Machine-learning estimates, not calculations

We ran ML-predicted HSE06 hybrid DFT on a defect pair of antisite Zn on the Ga sublattice and O-site I in indium gallium zinc oxide [P2/m, #10] (long-range-ordered alloy) and found that its binding energy of the complex ((I_{O}-Zn_{Ga})•• formed from I_{O}•• + Zn_{Ga}×, energy released on pairing) is 1.54 eV.
We ran estimated HSE06 hybrid DFT on a defect pair of Hf-site Ti and O-site As in monoclinic hafnium dioxide [P2₁/c, #14] and found that its binding energy of the complex ((As_{O}-Ti_{Hf})′ formed from As_{O}′ + Ti_{Hf}×, energy released on pairing) is 0.8 eV.
We ran ML-HSE06 hybrid DFT on a defect pair of Cr at an interstitial site and Zr-site Sc in hafnium zirconate [Pc, #7] (long-range-ordered alloy) and found that its binding energy of the complex (Fermi energy at the conduction band edge, energy released on pairing) is -0.09 eV.
When a defect pair of vanadium at an interstitial site and Al-site Be in wurtzite aluminium nitride [P6₃mc, #186] is calculated with ML-estimated HSE06 hybrid DFT, the binding energy of the complex (Fermi energy at the valence band edge, energy released on pairing) is 1.88 eV.
We ran ML-predicted HSE06 hybrid DFT on a defect pair of Hf-site La and Hf-site In in hafnon (hafnium orthosilicate) and found that its binding energy of the complex (neutral defects, energy released on pairing) is 0.38 eV.
We ran surrogate HSE06 hybrid DFT on a defect pair of C-site Zr and C-site Al in beta-carborundum and found that its binding energy of the complex (Fermi energy at the conduction band edge, energy released on pairing) is 0.31 eV.
When a defect pair of Ga-site Li and Ga-site Cu in wurtzite gallium(III) nitride [P6₃mc, #186] is calculated with ML-HSE06 hybrid DFT, the binding energy of the complex (Fermi energy at the valence band edge, energy released on pairing) is 0.88 eV.
We ran ML-predicted HSE06 hybrid DFT on a defect pair of Cr at an interstitial site and Si-site Ga in α-quartz silicon dioxide [P3₂21, #154] and found that its binding energy of the complex ((Ga_{Si}-Crᵢ)′ formed from Ga_{Si}′ + Crᵢ×, energy released on pairing) is 0.41 eV.
We ran ML-estimated HSE06 hybrid DFT on a defect pair of P-site Ga and P-site Ga in zinc-blende indium(III) phosphide [F4̄3m, #216] and found that its binding energy of the complex (Fermi energy at the conduction band edge, energy released on pairing) is -0.23 eV.
We ran surrogate HSE06 hybrid DFT on a defect pair of Cl at an interstitial site and Be at an interstitial site in wurtzite zinc(II) oxide and found that its binding energy of the complex (neutral defects, energy released on pairing) is -0.13 eV.
We ran estimated HSE06 hybrid DFT on a defect pair of Mg-site Zr and Mg-site Hf in rock-salt magnesia and found that its binding energy of the complex ((Hf_{Mg}-Zr_{Mg})• formed from Hf_{Mg}• + Zr_{Mg}×, energy released on pairing) is 0.71 eV.
When a defect pair of Al-site W and Al-site Ga in alpha-aluminium oxide is calculated with estimated HSE06 hybrid DFT, the binding energy of the complex ((Ga_{Al}-W_{Al})′ formed from Ga_{Al}× + W_{Al}′, energy released on pairing) is 0.13 eV.
When Ba on Ga's site next to a vacancy of Ga in zinc-blende GaAs [F-43m] is calculated with estimated HSE06 hybrid DFT, the binding energy of the complex ((Ba_{Ga}-V_{Ga})× formed from Ba_{Ga}× + V_{Ga}×, energy released on pairing) is 1.68 eV.
We ran estimated HSE06 hybrid DFT on a defect pair of B-site Zr and B-site Si in h-boron nitride [P6₃/mmc, #194] and found that its binding energy of the complex ((Si_{B}-Zr_{B})′′ formed from Si_{B}′ + Zr_{B}′, energy released on pairing) is 0.81 eV.
When a defect pair of K at an interstitial site and Ti-site Na in anatase (titania) is calculated with surrogate HSE06 hybrid DFT, the binding energy of the complex ((Na_{Ti}-Kᵢ)• formed from Na_{Ti}× + Kᵢ•, energy released on pairing) is 0.35 eV.
When Mo on Ga's site next to interstitial O in β-Ga2O3 [C2/m] is calculated with ML-HSE06 hybrid DFT, the binding energy of the complex (Fermi energy at mid-gap, energy released on pairing) is 0.98 eV.
When a defect pair of Li at an interstitial site and O-site P in alpha-quartz germanium oxide [P3₁21, #152] is calculated with ML-estimated HSE06 hybrid DFT, the binding energy of the complex ((P_{O}-Liᵢ)•••• formed from P_{O}••• + Liᵢ•, energy released on pairing) is -1.24 eV.
When a defect pair of a substitutional Sb impurity and a substitutional B impurity in diamond-cubic germanium [Fd3̄m, #227] is calculated with ML-estimated HSE06 hybrid DFT, the binding energy of the complex ((B_{Ge}-Sb_{Ge})× formed from B_{Ge}′ + Sb_{Ge}•, energy released on pairing) is 0.34 eV.
We ran estimated HSE06 hybrid DFT on a defect pair of W-site Be and W-site B in 2H-tungsten(IV) selenide [P6₃/mmc, #194] and found that its binding energy of the complex ((B_{W}-Be_{W})′′ formed from B_{W}′ + Be_{W}′, energy released on pairing) is 0.15 eV.
We ran estimated HSE06 hybrid DFT on a defect pair of Si-site Sn and antisite Si on the N sublattice in beta-trisilicon tetranitride [P6₃/m, #176] and found that its binding energy of the complex ((Si_{N}-Sn_{Si})• formed from Si_{N}• + Sn_{Si}×, energy released on pairing) is 0.69 eV.
We ran ML-HSE06 hybrid DFT on Sc on Mo's site next to Ti on Mo's site in 2H-MoS2 [P63/mmc] and found that its binding energy of the complex (neutral defects, energy released on pairing) is 0.22 eV.
When Fe on Zr's site next to Y on Zr's site in monoclinic ZrO2 [P21/c] is calculated with ML-estimated HSE06 hybrid DFT, the binding energy of the complex (neutral defects, energy released on pairing) is 0.86 eV.
We ran ML-predicted HSE06 hybrid DFT on a defect pair of F at an interstitial site and La-site Fe in hexagonal lanthanum(III) oxide and found that its binding energy of the complex ((Fe_{La}-Fᵢ)′′ formed from Fe_{La}′ + Fᵢ′, energy released on pairing) is 0.25 eV.
When a defect pair of Li at an interstitial site and Ga-site Zr in 3C-gallium(III) phosphide is calculated with ML-HSE06 hybrid DFT, the binding energy of the complex ((Zr_{Ga}-Liᵢ)•• formed from Zr_{Ga}• + Liᵢ•, energy released on pairing) is -0.23 eV.